Machine-learned estimates follow: all values approximate what the named method would give, and none is a calculation or measurement. Some random noise has been added.

ML-r2SCAN+rVV10 separation energy per unit area (after relaxation, impurity kept on the side that minimizes the energy) for Cu(111)/Ni2Si(210) (Co2Si structure) with an amount of O equivalent to 1/3 ML between film and substrate (remark: this method has passed no lab check, and failed one on pairs that react): 1.2 J/m2.
Applied to a pair of adjacent defects in silicon comprising substitutional Mg and the Li interstitial, ML-HSE06 gives the neutral binding energy (referenced to the two isolated neutral defects, positive if pairing is favoured) as 1.78 eV.
The table lists the ML-HSE06 defect-defect binding energy for substitutional Ge on the Si site directly beside an extra Zn atom between lattice sites in SiC (P63mc) (remark: all defects neutral) as about 0.7 eV.
In ML-HSE06, the pairwise binding energy associated with Li occupying one N site paired with a vacant N site at nearest-neighbour distance in orthorhombic Si2N2O (remark: all defects neutral) is 1.7 eV.
With ML-r2SCAN+rVV10, the separation energy per unit area (after relaxation, impurity kept on the side that minimizes the energy) for the Ni(111)/SnO2(100) (rutile structure) junction incorporating Cl at 0.21 monolayer coverage (remark: this method failed a lab check: a work of adhesion's change between two substrates) is 0.8 J/m2.
In this work, the pair binding strength (energy by which the neutral pair lies below its separate neutral constituents) for germanium containing a single vacancy and the Cr_Ge substitutional defect as nearest neighbours at the ML-HSE06 level is 1.4 eV.
The value we adopt for the ML-r2SCAN segregation energy (minimum dopant energy over interface sites minus its energy within the semiconductor) of N occupying one Si site at the buried interface of CaGe-covered Si(110) (remark: an idealized interface) is about -2.8 eV.
When a single Sc atom replacing Si and one Sn atom in place of a host Si atom side by side in Si is treated with ML-HSE06, the pair binding strength (energy by which the neutral pair lies below its separate neutral constituents) is about 0.7 eV.
Checked the ML-HSE06 total binding energy for a vacancy whose nearest neighbours include two C and one In in Si (Fd-3m) (remark: all defects neutral) and got about 2.95 eV.
The ML-r2SCAN work of adhesion (energy per area to part the interface into relaxed surfaces, leaving the impurity where the energy is lower) for the interface between Na(110) and fluorite-type SrF2(111) containing 2.8 atoms/nm² of S (remark: not checked against measurements) is about 0.45 J/m2.
The ML-HSE06 number for the pair binding strength (energy by which the neutral pair lies below its separate neutral constituents) of F occupying one S site as a nearest neighbour of the Al adatom in monolayer MoS2 is about 3.2 eV.
The ML-r2SCAN functional places the interfacial segregation energy (energy at the preferred interface site, taking the semiconductor interior as zero) for Ge on the Si sublattice at the plane of contact between WB (relaxed from COD 9008954) and Si(110) (remark: an idealized interface) at 0.3 eV.
The table lists the ML-HSE06 defect-defect binding energy for the first-neighbour pair formed by substitutional Ta and one Na atom in an interstitial position in germanium (remark: all defects neutral) as about 0.7 eV.
Question: For Sr substituting for Si and the Fe_Si substitutional defect in adjacent positions in the SiGe (F-43m) lattice, what is the neutral-pair binding energy (positive when the pair is more stable than its separate neutral parts) in ML-HSE06? Answer: 0.7 eV.
